Machine-learning estimates, not calculations

Crystal; Functional; Remark; Work of separation [J/m2]
Cu3Al(001)/KI(100) junction; surrogate r2SCAN+rVV10; this method failed a lab check: work of separation; 0.5
Bi4Se3(0001)/KF(100) junction; surrogate r2SCAN+rVV10; this method failed a lab check: work of separation; 0.2
Sr(001) on top of scheelite-type PbWO4(001); surrogate r2SCAN+rVV10; this method failed a lab check: a work of adhesion's change between two substrates; 1.1
Mo2GaC(10-12)/Ti2O(01-11) junction; surrogate r2SCAN+rVV10; -; 3.4
Nb2C(100)/Ta5B6(010) junction; surrogate r2SCAN+rVV10; -; 4.4
Cr(100)/FeNi3(110) junction; surrogate r2SCAN+rVV10; -; 4.2
SrTl(100)/CuAu3(111) junction; surrogate r2SCAN+rVV10; -; 2.2
C2/m Nb6C5(110) on P63/mmc MoTe2(0001); surrogate r2SCAN+rVV10; this method failed a lab check: work of separation; 1.1
Ta2B(101)/CsPbF3(110) junction; surrogate r2SCAN+rVV10; this method failed a lab check: work of separation; 2
InTe(110)/Ir2Si(010) junction; surrogate r2SCAN+rVV10; -; 1.9
Mo(110) on TiAl-ended Ti3AlC(111) (antiperovskite structure); surrogate r2SCAN+rVV10; this method has passed no lab check, and failed one on pairs that react; 5.2
Fm-3m GdSb(100) on P63/mmc V2AlC(10-10); surrogate r2SCAN+rVV10; -; 1.8
ThGe(100)/TaTe4(100) junction; surrogate r2SCAN+rVV10; -; 1
Fm-3m Rh(100) on I4/m Ta4N5(100); surrogate r2SCAN+rVV10; -; 4
Sr(10-10)/YGa2(10-11) junction; surrogate r2SCAN+rVV10; -; 1.5
K(110) on PbO(001) (litharge structure); surrogate r2SCAN+rVV10; this method failed a lab check: a work of adhesion's change between two substrates; 0.3